Estimated by a model fitted to DFT

monoclinic zirconium(IV) oxide, Kᵢ-V_O associate
functional: ML-HSE06
association energy for Fermi level at the conduction band minimum (positive means attraction): 0.96 eV

wurtzite ZnO (P63mc), Ba on Zn's site next to Li on Zn's site
functional: ML-HSE06
association energy for neutral defects (positive means attraction): 0.53 eV

rutile germanium(IV) oxide (P4₂/mnm, no. 136), Fe_Ge-Be_Ge associate
functional: estimated HSE06
remark: shallow levels aren't counted
(−2/−3) charge transition level above the VBM: 2.47 eV

α-quartz silicon(IV) oxide (P3₂21, no. 154), Sn_Si-Nb_Si associate
functional: surrogate HSE06
association energy for neutral defects (positive means attraction): 0.23 eV

C (Fd-3m), Ru on C's site next to interstitial C
functional: ML-estimated HSE06
association energy for Ru_C (q = 0) + Cᵢ (q = -1) -> (Ru_C–Cᵢ) (q = -1) (positive means attraction): 5.46 eV

monoclinic HfO2 (P21/c), interstitial Cu next to interstitial Mn
functional: ML-estimated HSE06
association energy for Fermi level at the conduction band minimum (positive means attraction): 0.46 eV

wurtzite GaN (P63mc), Mo on Ga's site next to interstitial Li
functional: ML-estimated HSE06
remark: shallow levels aren't counted
(+1/0) charge transition level above the VBM: 3.03 eV

bixbyite diindium trioxide (Ia3̄, no. 206), vanadium interstitial defect adjacent to a Ca-for-In substitution
functional: surrogate HSE06
association energy for Ca_In (q = -1) + vanadiumᵢ (q = +2) -> (Ca_In–vanadiumᵢ) (q = +1) (positive means attraction): 1.19 eV

corundum (aluminum(III) oxide), Nᵢ-Ta_Al associate
functional: ML-predicted HSE06
association energy for Ta_Al (q = 0) + Nᵢ (q = -1) -> (Ta_Al–Nᵢ) (q = -1) (positive means attraction): 1.13 eV

wurtzite aluminium nitride, Niᵢ-V_N associate
functional: ML-estimated HSE06
association energy for V_N (q = +1) + Niᵢ (q = +1) -> (V_N–Niᵢ) (q = +2) (positive means attraction): 0.4 eV

beta-trisilicon tetranitride (P6₃/m, no. 176), P_Si-Ge_Si associate
functional: estimated HSE06
remark: shallow levels aren't counted
(+1/−1) charge transition level below the CBM: 1.88 eV

BeO (beryllium monoxide) (P6₃mc, no. 186), interstitial Ru (Ruᵢ) diffusion, wurtzite, q = +1
functional: ML-estimated r2SCAN
migration barrier: 1.61 eV

zinc-blende boron nitride, Se_N-C_N associate
functional: estimated HSE06
association energy for C_N (q = 0) + Se_N (q = +1) -> (C_N–Se_N) (q = +1) (positive means attraction): 0.22 eV

hexagonal lanthanum sesquioxide, Oᵢ-Mg_La associate
functional: estimated HSE06
association energy for Fermi level in the middle of the gap (positive means attraction): 0.27 eV

SiC (carborundum) (P6₃mc, no. 186), As–vacancy pair moving on the C sublattice, 4H, q = +1
functional: ML-r2SCAN
migration barrier: 5.28 eV

InGaZnO₄ (indium gallium zinc oxide) (P2/m, no. 10), Na_Zn-F_O associate, chemically ordered alloy
functional: ML-predicted HSE06
association energy for F_O (q = +1) + Na_Zn (q = 0) -> (F_O–Na_Zn) (q = +1) (positive means attraction): 0.44 eV